Estimates for ideal, clean interfaces

According to ML-predicted r²SCAN+rVV10, a cubic PtSn2(111)/tetragonal SnO2(100) stack (remark: this method failed a lab check: work of separation) has a work of separation of 0.8 J m⁻².